Surrogate-model predictions

Compound, Space group, Case, Functional, Remark, Result
α-Al2O3, -, interstitial O paired with Se on the O sublattice at nearest-neighbour distance, ML-predicted HSE06, -, binding energy (positive if they attract) (Se_O(+3) + O_i(+1) → Se_O–O_i(+4)) 0.88 eV
InGaZnO4, P2/m, "interstitially diffusing He with charge +2, ordered crystalline", ML-predicted r2SCAN, -, activation energy for migration 1.31 eV
α-quartz SiO2, -, V_Si-H_i pair, estimated HSE06, shallow levels aren't counted, ε(+1/0) above the valence band maximum 2.2 eV
β-Ga2O3, -, Ge_Ga-Ga_i complex, ML-estimated HSE06, -, charge-neutral pair binding energy 0.22 eV
anatase (TiO2), -, substitutional Be on the Ti site with the Cr_i defect as its nearest neighbour, estimated HSE06, -, Fermi-level-dependent binding energy at the host's own trapped hole's level 1.03 eV
wurtzite AlN, P63mc, complex of Re substituting for Al and Si on the Al site, ML-predicted HSE06, shallow levels aren't counted, +4/+3 charge-state transition energy above the VBM 0 eV
ZB InP, -, Nb_In-Ti_In pair, ML-predicted HSE06, shallow levels aren't counted, energy of the +3/+2 transition above the valence band top 0.41 eV
GeO2, P42/mnm, "Ca hopping via vacancies, rutile, on Ge's site, paired with a vacancy of Ge, charge -6", ML-predicted r2SCAN, -, long-range migration barrier 2.53 eV
MgO, Fm-3m, "migration of interstitial Sn, rock-salt, charge 0", surrogate HSE06, -, activation energy for migration 0.64 eV
4H-SiC, -, In on the C site next to a C atom at an interstitial site, surrogate HSE06, shallow levels aren't counted, transition level above valence band (+3/+2) 0.54 eV
polar orthorhombic HfO2, -, one O atom in an interstitial position immediately neighbouring W at a site normally held by Hf, ML-predicted HSE06, shallow levels aren't counted, ε(-3/-5) − E_V 5.3 eV
monoclinic ZrO2, -, Mg substituting for Zr in the first coordination shell of the Mn-on-Zr substitution, ML-HSE06, shallow levels aren't counted, (-3/-4) level measured from the valence band maximum 3.36 eV
La2O3, P-3m1, "vacancy-mediated Ta diffusion, hexagonal, on La's site, paired with a vacancy of La, charge -2", ML-predicted r2SCAN, -, activation energy for migration 1.96 eV
wurtzite GaN, P63mc, Ti-on-Ga substitution next to an extra C atom between lattice sites, ML-HSE06, -, energy released by the reaction Ti_Ga(0) + C_i(0) → Ti_Ga–C_i(0) 1.34 eV
zinc-blende SiGe, F-43m, "extra Cr atom between lattice sites next to one B atom in place of a host Ge atom, an ordered alloy", ML-HSE06, -, binding energy at E_F = mid-gap 0.51 eV
HfSiO4, I41/amd, first-neighbour pair formed by a single N atom replacing O and a single La atom replacing Hf, ML-estimated HSE06, -, binding energy for E_F pinned at mid-gap -0.7 eV